Machine-learning estimates, not calculations

Task: estimate the surrogate r2SCAN meta-GGA result for Br hopping between interstitial positions in polar orthorhombic HfO<sub>2</sub> (Pca2<sub>1</sub>, #29) (q = +3).
Answer: migration barrier 1.67 eV

Task: estimate the ML-estimated HSE06 hybrid DFT result for the Ru-N pair (Ru<sub>C</sub>–N<sub>i</sub>) in 4H-SiC.
Answer: pairing energy (positive means attraction) for Ru<sub>C</sub><sup>+</sup> + N<sub>i</sub><sup>0</sup> -> (Ru<sub>C</sub>–N<sub>i</sub>)<sup>+</sup> 2.13 eV

Task: estimate the estimated HSE06 hybrid DFT result for Sc hopping between interstitial positions in θ-Al<sub>2</sub>O<sub>3</sub> (C2/m, #12) (q = +3).
Answer: migration barrier 1.13 eV